Formula	Theory	Remark	W_sep (unrelaxed) [J/m²]
a-ZrO2 covered by crystalline CdTa	ML-r²SCAN	a learned potential made the glass	2.48
a-HfO2 covered by Ca3Ta	ML-r²SCAN	a learned potential made the glass	2.95
a-SiO2 covered by Cu3Sr	ML-r²SCAN	a learned potential made the glass	1.90
a-HfO2 covered by crystalline TiZr, with 7 interfacial O atoms per nm²	ML-r²SCAN	a learned potential made the glass	3.33
Hf3Pt on amorphous HfSiO4 with 4.5 O/nm² between them	ML-r²SCAN	a learned potential made the glass	2.67
a-HfO2 covered by Hf3In	ML-r²SCAN	a learned potential made the glass	2.98
a-HfO2 covered by crystalline Ti3WN4	ML-r²SCAN	a learned potential made the glass	2.03
a-Al2O3 covered by crystalline Zr3LaAu4	ML-r²SCAN	a learned potential made the glass	2.64
a-Al2O3 covered by AlBa	ML-r²SCAN	a learned potential made the glass	1.74
a-HfO2 covered by crystalline TlW, with 4.5 interfacial O atoms per nm²	ML-r²SCAN	a learned potential made the glass	2.07
HfTl on amorphous ZrO2 with 7 O/nm² between them	ML-r²SCAN	a learned potential made the glass	3.81
a-HfO2 covered by crystalline Hf3TaC4	ML-r²SCAN	a learned potential made the glass	1.99